Estimated by a model fitted to DFT

estimated HSE06 run on β-Si3N4, Zr occupying one Si site in the first coordination shell of a single Be atom replacing Si finished: complex binding energy, Be_Si(-2) + Zr_Si(-1) → Be_Si–Zr_Si(-3) = -0.83 eV
ML-HSE06 run on β-Ga2O3, substitutional W on the Ga site paired with a single Al atom replacing Ga at nearest-neighbour distance finished: reaction energy gain for Al_Ga(0) + W_Ga(0) → Al_Ga–W_Ga(0) = -0.04 eV
surrogate r2SCAN run on Sc2O3 (Ia-3), mobile interstitial Fe [+3], bixbyite finished: migration barrier = 1.53 eV
ML-HSE06 run on wurtzite GaN (P63mc), Mo substituting for Ga directly beside an empty N lattice site finished: defect-pair binding energy for Mo_Ga(0) + v_N(+1) → Mo_Ga–v_N(+1) = 1.06 eV
estimated HSE06 run on bixbyite In2O3 (Ia-3), Mg_In substitutional defect as a nearest neighbour of S at a site normally held by O finished: neutral complex dissociation energy = 1.2 eV
estimated HSE06 run on 4H-SiC (P6_3mc), complex formed by vanadium incorporated on the Si sublattice and Zn incorporated on the Si sublattice finished: pairing energy for vanadium_Si[0] + Zn_Si[2-] -> (vanadium_Si-Zn_Si)[2-] (> 0 is attractive) = 0.32 eV
ML-predicted HSE06 run on monoclinic HfO2, N-on-O substitution as a nearest neighbour of Na on the Hf sublattice (remark: shallow levels aren't counted) finished: transition level for +1/0 relative to the VBM = 1.94 eV
ML-predicted HSE06 run on rutile SnO2, Cl_i defect immediately neighbouring one Mg atom in place of a host Sn atom (remark: shallow levels aren't counted) finished: +2/+1 level, VBM-referenced = 0.11 eV
ML-HSE06 run on orthorhombic Si2N2O, W replacing a Si atom next to a H_i interstitial finished: E_B (neutral) = 1.93 eV
surrogate HSE06 run on wurtzite BeO, As_O substitutional defect immediately neighbouring the Li_Be substitutional defect finished: binding energy for As_O(0) + Li_Be(-1) → As_O–Li_Be(-1) = 0.12 eV
ML-predicted HSE06 run on monoclinic ZrO2 (P21/c), P on the Zr sublattice immediately neighbouring the Y-on-Zr substitution finished: complex binding energy with E_F at the host's own trapped hole's level = 0.42 eV
surrogate r2SCAN run on CdTe, Sb on interstitial sites [+1], zinc-blende finished: activation energy for migration = 0.55 eV
surrogate HSE06 run on cubic BN, K_B-O_i complex finished: equilibrium binding energy at the valence band's top = 1.93 eV
estimated r2SCAN run on CoSi2 (Fm-3m), Cr(Co) diffusing via V(Co), fluorite-type finished: energy barrier for diffusion (excluding formation) = 2.45 eV
estimated HSE06 run on SrTiO3 (I4/mcm), 0 state of Ni atom at an interstitial site, tetragonal finished: migration barrier = 1.29 eV
surrogate r2SCAN run on zinc-blende ZnSe, Zr atom at an interstitial site with charge 0 finished: long-range migration barrier = 1.28 eV